{"formula": "rhombohedral Sr14Ca7Sc4In2O26", "sg": "R-3m, #166", "xc": "ML-DFT-r2SCAN", "bulk modulus [GPa]": 97}